Values estimated by a neural network for possibly hypothetical materials.

compound; symmetry; case; method; remark; trap level E_t − E_v (+1/0) [eV]
F3InSn; P21/m; vacant F site (Va(F)); ML-r²SCAN with HSE06 band edges; further charges may be stable; 1.56
Ag2GeS3; Pnnm; Ag interstitial (Ag(i)); ML-HSE06; further charges may be stable; 1.74
BiLa2Rb3Se6; C2/m; vacant La site (Va(La)); ML-r²SCAN with HSE06 band edges; further charges may be stable; 0.86
HfO4Sr2; C2/m; F at the O position (F(O)); ML-r²SCAN with HSE06 band edges; further charges may be stable; 4.87